A machine-learned model estimated all of the following values to approximate the stated functional; they are not calculations or measurements. Some random noise has been added.

Checked the ML-predicted r²SCAN dopant segregation energy for selenium at a site normally held by Si at the Si(100) face beneath a layer of BaGe6 (remark: an idealized interface) and got about -3.39 eV.
ML-predicted r²SCAN predicts the best-site segregation energy (interface minus semiconductor interior) for one tellurium atom in place of a host Ge atom at the buried interface of Re-covered Ge(100) (remark: an idealized interface) to be -2.0 eV.
At the ML-predicted r²SCAN level, the segregation energy per atom (most stable interface position minus a position inside the semiconductor) for Ca2In (relaxed from COD 7222694) on Ge(110) with the fluorine interstitial at the interface (remark: an idealized interface) is about -3.04 eV.
In the ML-predicted r²SCAN description of gallium occupying one Si site at the boundary between Si(100) and a film of RhSn2 (remark: an idealized interface), the interface segregation energy (lowest-energy interface site minus semiconductor bulk site) is -1.3 eV.
Question: For the B_i defect placed at the a-HfO1.22N0.52-on-SiGe(100) interface (remark: an idealized interface; a learned potential made the glass), what is the interfacial dopant segregation energy in ML-predicted r²SCAN? Answer: -3.5 eV.
The dopant segregation energy (positive if the dopant prefers the semiconductor interior to every interface site) for ZrSi on Ge(110) with an extra scandium atom between lattice sites at the interface (remark: an idealized interface), according to ML-predicted r²SCAN, is -2.8 eV.
In ML-predicted r²SCAN, the interface segregation energy (referenced to the dopant inside the semiconductor, negative if the best interface site attracts it) associated with copper at an interstitial site located at the Si(100)/a-HfSiO4 boundary (remark: an idealized interface; a learned potential made the glass) is -0.08 eV.
The segregation energy for zinc occupying one Ge site at the boundary between Ge(110) and a film of Nb2AlC (remark: an idealized interface), according to ML-predicted r²SCAN, is -0.9 eV.
For one hafnium atom in an interstitial position at the interface between a-HfO2 and Ge(100) (remark: an idealized interface; a learned potential made the glass), ML-predicted r²SCAN gives the bulk-to-interface transfer energy (dopant energy at the best interface site minus that in the semiconductor) as -6.99 eV.
Checked the ML-predicted r²SCAN interfacial dopant segregation energy for the Cr_i defect at the interface of Ge(111) with an overlayer of Rh2Ge (Co2Si type) (remark: an idealized interface) and got -2.9 eV.
The ML-predicted r²SCAN number for the segregation energy (best interface site versus semiconductor bulk, negative values favour pile-up) of an interface between WSi2 (MoSi2 type) and Si(100) containing the Fe_i defect (remark: an idealized interface) is about -2.2 eV.
The segregation energy (dopant energy at the best interface site minus that inside the semiconductor) obtained with ML-predicted r²SCAN for an interstitial ruthenium atom at the junction of WSi2 and Ge(100) (remark: an idealized interface) is -3.0 eV.
With ML-predicted r²SCAN, the interface segregation energy (lowest-energy interface site minus semiconductor bulk site) for an interstitial scandium atom at an interface site in the Mg (hcp)/SiGe(100) stack (remark: an idealized interface) is -2.3 eV.
We consider the F_i defect at an interface site in the ZrB12/Si(110) stack (remark: an idealized interface), for which the ML-predicted r²SCAN minimum segregation energy (interface minus semiconductor interior, at the most favourable site) is about -0.9 eV.
This section concerns the scandium interstitial at the interface between Na and SiGe(100) (remark: an idealized interface), whose bulk-to-interface transfer energy (dopant energy at the best interface site minus that in the semiconductor) in ML-predicted r²SCAN is about -2.1 eV.
In this work, the segregation energy (final minus initial energy as the dopant leaves the semiconductor interior for the best interface site) for the sulfur-on-Ge substitution at the Ge(100) face beneath a layer of Hf2Si (remark: an idealized interface) at the ML-predicted r²SCAN level is -3.8 eV.
